compound & symmetry & method & electron effective mass m* [m_0] \\
\hline
Ba5SnN4H2 & Amm2 & ML-r2SCAN & 0.97 \\
Na2Cd2O3 & No. 12 & ML-r2SCAN & 0.262 \\
Bi2Se2S2ClF & Pm & ML-r2SCAN+rVV10 & 0.40 \\
LiCaMnV2(PO4)3 & No. 9 & ML-r2SCAN+U & 0.80 \\
Cs2LiAl3F12 & No. 166 & ML-r2SCAN & 0.53 \\
C7H7NO2S & No. 26 & ML-r2SCAN+rVV10 & 4.4 \\
Zn7HfTaO4N5 & No. 4 & ML-r2SCAN & 0.32 \\
C13H18Br2O5 & P21 & ML-r2SCAN+rVV10 & 9.2 \\